Machine-learning estimates, not calculations

NbTe2(10-1)/LaCd(111) was studied in ML-estimated r2SCAN+rVV10, where its work of separation equals 1.62 J m⁻².
Within ML-estimated r2SCAN+rVV10, P42/n Zr3Si(110) on Pm-3m PrCd(100) is found to have a work of separation of 2.62 J m⁻².
Within ML-estimated r2SCAN+rVV10, Pm-3n Mo3Si(111) on I4/mmm MoSi2(110) is found to have a work of separation of 4.09 J m⁻².
TiSi(001)/Pd2Ge(10-10) was studied in ML-estimated r2SCAN+rVV10, where its work of separation equals 3.68 J m⁻².
Within ML-estimated r2SCAN+rVV10, Cmcm Pd3S(001) on P42/mnm RuO2(110) is found to have a work of separation of 1.49 J m⁻².
Within ML-estimated r2SCAN+rVV10, MoP(10-10)/Cu(111) is found to have a work of separation of 2.95 J m⁻².
Ag(110)/NdCd(100) was studied in ML-estimated r2SCAN+rVV10, where its work of separation equals 2.22 J m⁻².
Tm2O2S(0001)/ilmenite-type CaSnO3(0001) was studied in ML-estimated r2SCAN+rVV10, where its work of separation equals 0.72 J m⁻².
Sc2C(0001)/Ca2V2O7(001) was studied in ML-estimated r2SCAN+rVV10 (remark: this method failed a lab check: work of separation), where its work of separation equals 2.73 J m⁻².
FeNi3(100)/HfW2(100) was studied in ML-estimated r2SCAN+rVV10, where its work of separation equals 5.08 J m⁻².
Within ML-estimated r2SCAN+rVV10, P42/nmc ZrO2(100) on Fm-3m PbSe(110) is found to have a work of separation of 0.72 J m⁻².
LaPt2(100)/CaZrO3(010) was studied in ML-estimated r2SCAN+rVV10 (remark: this method failed a lab check: work of separation), where its work of separation equals 2.22 J m⁻².
Within ML-estimated r2SCAN+rVV10, ZrRu(110)/Hf5Ge3(10-10) is found to have a work of separation of 4.35 J m⁻².
Within ML-estimated r2SCAN+rVV10, Cu(110)/InOF(101) (remark: this method failed a lab check: work of separation) is found to have a work of separation of 1.3 J m⁻².
Ta2Se(001)/Nb21S8(100) was studied in ML-estimated r2SCAN+rVV10, where its work of separation equals 1.59 J m⁻².
Within ML-estimated r2SCAN+rVV10, LaB6(111)/Co3O4(111) (remark: this method failed a lab check: work of separation) is found to have a work of separation of 2.48 J m⁻².